Approximate values: calculated results with some random noise added.

The approximate DFT-r2SCAN number for the activation energy of diffusion of Ga migration by the vacancy mechanism in Ni (Fm-3m, fcc, on Ni's site, paired with a vacancy of Ni) is 3.0 eV.
Q: What is the approximate DFT-r2SCAN activation energy of diffusion for diffusion of Ag-site vanadium via Ag vacancies in Ag? A: 1.80 eV.
Question: For diffusion of W-site Ta via W vacancies in W, what is the activation energy of diffusion in approximate DFT-r2SCAN? Answer: about 5.5 eV.
The activation energy of diffusion that approximate DFT-r2SCAN assigns to diffusion of Au-site Co via Au vacancies in Au is about 0.9 eV.
For diffusion of Ta-site Nb via Ta vacancies in Ta (Im-3m, bcc), the approximate DFT-r2SCAN activation energy of diffusion is 3.58 eV.
With the approximate DFT-r2SCAN functional, the activation energy of diffusion for Ag migration by the vacancy mechanism in Cu (Fm-3m, fcc, on Cu's site, paired with a vacancy of Cu) works out to 1.2 eV.
Modelling diffusion of Ru-site Ga via Ru vacancies in Ru with approximate DFT-r2SCAN, one finds that the activation energy of diffusion is about 5.2 eV.
Checked the approximate DFT-r2SCAN activation energy of diffusion for Cu migration by the vacancy mechanism in Ir (Fm-3m, fcc, on Ir's site, paired with a vacancy of Ir) and got about 3.5 eV.
The approximate DFT-r2SCAN functional places the activation energy of diffusion for diffusion of Ni-site W via Ni vacancies in Ni at about 3.1 eV.
In the case of diffusion of Ru-site Nb via Ru vacancies in Ru, the activation energy of diffusion from approximate DFT-r2SCAN is about 5.39 eV.
Within the approximate DFT-r2SCAN approximation, the activation energy of diffusion for diffusion of Ti-site Cr via Ti vacancies in Ti (P63/mmc, hcp) takes the value 3.20 eV.
This section concerns In migration by the vacancy mechanism in Au (Fm-3m, fcc, on Au's site, paired with a vacancy of Au), whose activation energy of diffusion in approximate DFT-r2SCAN is about 0.6 eV.
Going by approximate DFT-r2SCAN, the activation energy of diffusion for Ta migration by the vacancy mechanism in Rh (Fm-3m, fcc, on Rh's site, paired with a vacancy of Rh) should be 3.74 eV.
Modelling diffusion of Ni-site vanadium via Ni vacancies in Ni with approximate DFT-r2SCAN, one finds that the activation energy of diffusion is about 2.51 eV.
